Crystal  Space group  Functional  Optical dielectric constant (imaginary part, 633 nm)
TiMn<sub>3</sub>Zn<sub>8</sub>Cu<sub>2</sub>Rh<sub>3</sub>  Cm, monoclinic  ML-r2SCAN  24.1
LiTa<sub>6</sub>In<sub>9</sub>Cu<sub>2</sub>O<sub>18</sub>  C2/m, monoclinic  ML-r²SCAN+rVV10  6.8
LaPd<sub>3</sub>Y<sub>2</sub>  P6/mmm, hexagonal  ML-r2SCAN  14.0
Rh<sub>10</sub>AsP<sub>4</sub>  R-3m, rhombohedral  ML-r2SCAN  14.6
Sb<sub>2</sub>Ir<sub>2</sub>InSi  C2/c, monoclinic  ML-r2SCAN  14.0
Mn3V9Re12B16  Cmcm  ML-r2SCAN  27.9
Ni<sub>2</sub>AgSn<sub>2</sub>  P-6, hexagonal  ML-r2SCAN  18.6
LaAu3Sc3  Pmmn  ML-r2SCAN  15.4
NbCo2P5Ru  Cmmm  ML-r2SCAN  19.0
LaEr3In5Au10  Pmmn  ML-r2SCAN  18.1
Ba<sub>2</sub>RhZn<sub>5</sub>  I4mm, tetragonal  ML-r2SCAN  12.7
RhGe<sub>2</sub>  P3<sub>1</sub>12, trigonal  ML-r2SCAN  26.2